Estimated by a model fitted to DFT

We ran ML-HSE on a Cu(i)-Na(i) pair in monoclinic hafnia (space group #14) (remark: shallow levels aren't counted) and found that its transition level ε(+2/0) measured from the VBM is 4.53 eV.